ML-r2SCAN gives GaNb3Si [Cmcm] a bulk modulus B0 of 189 GPa.
ML-r2SCAN+U predicts that MgMnNiO4 [C2] has an estimated band-gap energy of 1.8 eV.
ML-r2SCAN+rVV10 gives Ba12ScSeS11 [Cmcm] a bulk modulus B0 of 44 GPa.
ML-PBEsol gives HfNPZr [Pmmn] a resistivity ρ at 300 K of 27 μΩ·cm.
ML-r2SCAN gives MgZnZr2 [P4/mmm] a formation energy of -0.1 eV per atom.
an ML model of the study of a defect (r2SCAN, against HSE06's band edges) predicts that C_N in aluminum nitride (AlN) [P6_3mc] (remark: further charges may be stable) has a formation energy of the defect with the Fermi level at mid-gap, under growth conditions that favour it of 1.4 eV.
ML-HSE06 gives Va_As in AsHfPZn [Cc] (remark: further charges may be stable) a charge-state transition level (+/0) referenced to the VBM of 0.9 eV.
ML-HSE06 + SOC gives the In0.6875Al0.3125As0.375Sb0.625–In0.125Al0.8125Ga0.0625Sb heterointerface, coherently strained to (001)-oriented GaSb (remark: this method failed a lab check) a barrier height for holes going from In0.6875Al0.3125As0.375Sb0.625 to In0.125Al0.8125Ga0.0625Sb of 0.1 eV.
an ML model of a learned potential gives amorphous Si75Al21Y4 oxide a ρ of 2.4 g cm⁻³.
ML-r2SCAN+rVV10 predicts that I4Y [P-3m1] has a CBM effective mass of 1.8 m_e.
ML-r2SCAN gives BiGa2Pd3 [P-3m1] a plasma frequency of 5.8 eV.
ML-r2SCAN predicts that Au2IrY8 [P1] has a formation energy of -0.6 eV per atom.